Y12Sc5As5P5Pd6 in Pm / ML-DFT-r2SCAN / figure of merit ρλ along the optimal transport axis 26.2 ×10⁻¹⁶ Ω m²
Nb2PtCo3 intermetallic in P6_3/mmc / ML-DFT-r2SCAN / figure of merit ρλ along the optimal transport axis 15.4 ×10⁻¹⁶ Ω m²
Pd5GaSi (palladium gallium silicide) in P4/mmm / ML-DFT-r2SCAN / figure of merit ρλ along the optimal transport axis 13.2 ×10⁻¹⁶ Ω m²
Sc2CoB6 (scandium cobalt boride) in Pbam / ML-DFT-r2SCAN / figure of merit ρλ along the optimal transport axis 19.1 ×10⁻¹⁶ Ω m²